Rough figures, taken from calculations and perturbed at random.

[approximate r2SCAN+rVV10 with HSE06 band edges] The conduction offset (film less substrate) for the anti-K2NiF4-type Ca4P2O(001)/hexagonal molybdenum disulfide (0001) heterojunction is 1.30 eV.
The approximate r2SCAN+rVV10 with HSE06 band edges number for the valence offset (film less substrate) of the orthorhombic platinum dioxide (110)/rhombohedral MgPdF6(21-3-2) heterojunction is 1.88 eV.
The binding energy (positive if they attract) (between neutral defects) obtained with approximate HSE06 for the phosphorus–silicon complex (P_In–Si_In) in zinc-blende indium phosphide (F-43m) is about 0.82 eV.
Estimated unrelaxed work of separation for silica covered by Os3Ir (remark: a learned potential made the glass) (approximate r²SCAN): 0.88 J/m².
For the hole barrier from the first layer into the second of the junction between In0.625Al0.375As0.5625P0.4375 and InGaAs (In fraction 0.5625) on InP(001), approximate HSE06 with spin–orbit coupling yields -0.7 eV.
The binding energy (positive if they attract) (B_Si(-1) + Pt_Si(+1) → B_Si–Pt_Si(0)) obtained with approximate HSE06 for the boron–platinum complex (B_Si–Pt_Si) in diamond cubic silicon is 0.2 eV.
